Estimates for ideal, clean interfaces

Formula & Theory & Remark & Work of separation [J/m²] \\
\hline
R-3m Y2C(10-14) on Fm-3m BaF2(110) & surrogate r2SCAN+rVV10 & this method failed a lab check: work of separation & 0.68 \\
InTaO$_4$ (110) (P2/c) with a TaRuSb (110) (F$\bar{4}$3m) overlayer & surrogate r2SCAN+rVV10 & - & 1.86 \\
F-43m BeS(111)A on Fm-3m Rb2TeCl6(111) & surrogate r2SCAN+rVV10 & - & 0.47 \\
Fm-3m Ac(111) on I41/amd LuPO4(100) & surrogate r2SCAN+rVV10 & this method failed a lab check: work of separation & 0.96 \\
Be(0001) on HfSi2(101) (C49 structure) & surrogate r2SCAN+rVV10 & this method has passed no lab check, and failed one on pairs that react & 2.19 \\
La (001) bonded to NbO (110) & surrogate r2SCAN+rVV10 & this method has passed no lab check, and failed one on pairs that react & 3.03 \\
In (101) (I4/mmm) with a V$_3$Sb (110) (Pm$\bar{3}$n) overlayer & surrogate r2SCAN+rVV10 & - & 3.33 \\
Pm-3m ScPt3(111) on Pm-3m SrTl(111) & surrogate r2SCAN+rVV10 & - & 2.73 \\
VNi$_3$ (101) (I4/mmm) with a Co$_2$FeAl (110) (Fm$\bar{3}$m) overlayer & surrogate r2SCAN+rVV10 & - & 4.85 \\
Pmmn Ag3Sn(001) on Fm-3m Pt(110) & surrogate r2SCAN+rVV10 & - & 3.28 \\
Ca (100) (Fm$\bar{3}$m) with a VIr$_3$ (110) (Pm$\bar{3}$m) overlayer & surrogate r2SCAN+rVV10 & - & 3.01 \\
Pm-3n Mo3Ga(100) on Cmmm CdUO4(010) & surrogate r2SCAN+rVV10 & this method failed a lab check: work of separation & 2.12 \\
CaCl$_2$ (100) (Pnnm) with a CoB (001) (Pnma) overlayer & surrogate r2SCAN+rVV10 & this method failed a lab check: work of separation & 0.59 \\
Y$_2$BiO$_2$ (101) (I4/mmm) with a MgPd (100) (Pm$\bar{3}$m) overlayer & surrogate r2SCAN+rVV10 & - & 1.64 \\
Sc (0001) bonded to Mo-terminated SrMoO$_3$ (001) & surrogate r2SCAN+rVV10 & this method has passed no lab check, and failed one on pairs that react & 3.42 \\
Ga$_2$O$_3$ (100) (C2/m) with an AlTi$_4$N$_3$ (0001) (P6$_3$/mmc) overlayer & surrogate r2SCAN+rVV10 & this method failed a lab check: work of separation & 2.58 \\
CoGe$_2$ (110) (Cmce) with a SrPd$_5$ (10$\bar{1}$0) (P6/mmm) overlayer & surrogate r2SCAN+rVV10 & - & 3.67 \\
CaCd$_2$As$_2$ (0001) (P$\bar{3}$m1) with a NbC (100) (Fm$\bar{3}$m) overlayer & surrogate r2SCAN+rVV10 & this method failed a lab check: work of separation & 0.9 \\
Sr$_2$Sn (100) (Pnma) with a TiAl$_3$ (112) (I4/mmm) overlayer & surrogate r2SCAN+rVV10 & this method failed a lab check: work of separation & 1.08 \\
hexagonal AuSn(10-11)/rhombohedral barium hexafluorostannate (11-20) & surrogate r2SCAN+rVV10 & this method failed a lab check: work of separation & 0.37 \\
Si$_3$N$_4$ (10$\bar{1}$0) (P31c) with a TiH$_2$ (112) (I4/mmm) overlayer & surrogate r2SCAN+rVV10 & this method failed a lab check: work of separation & 2.26 \\
P63/mmc V2AlC(0001) on Pm-3m NdZn(111) & surrogate r2SCAN+rVV10 & - & 3.41 \\
ThRh$_3$ (111) (Pm$\bar{3}$m) with a Ti$_3$AlC (100) (Pm$\bar{3}$m) overlayer & surrogate r2SCAN+rVV10 & - & 3.8 \\
SrS$_2$ (001) (I4/mcm) with a TmAu (111) (Pm$\bar{3}$m) overlayer & surrogate r2SCAN+rVV10 & this method failed a lab check: work of separation & 2.53 \\
NiMnSb (111) (F$\bar{4}$3m) with a HfW$_2$ (100) (Fd$\bar{3}$m) overlayer & surrogate r2SCAN+rVV10 & - & 4.36 \\
P4mm BaTiO3(110) on Pnma LaFeO3(100) & surrogate r2SCAN+rVV10 & - & 3.03 \\
Sn (100) bonded to VSi$_2$ (0001) & surrogate r2SCAN+rVV10 & this method has passed no lab check, and failed one on pairs that react & 1.67 \\
AlN (11$\bar{2}$0) (P6$_3$mc) with a HfSi (210) (Pnma) overlayer & surrogate r2SCAN+rVV10 & this method failed a lab check: work of separation & 2.2 \\
LaCuOS (001) (P4/nmm) with a Ti$_3$AlN (100) (Pm$\bar{3}$m) overlayer & surrogate r2SCAN+rVV10 & this method failed a lab check: work of separation & 2.9 \\
GaS (0001) (P6$_3$/mmc) with a CsN$_3$ (112) (I4/mcm) overlayer & surrogate r2SCAN+rVV10 & - & 0.22 \\
Cr (100) (Im$\bar{3}$m) with a Cs (111) (Im$\bar{3}$m) overlayer & surrogate r2SCAN+rVV10 & - & 0.53 \\
ScPdSb (100) (F$\bar{4}$3m) with a V$_3$S (110) (I$\bar{4}$2m) overlayer & surrogate r2SCAN+rVV10 & this method failed a lab check: work of separation & 1.86 \\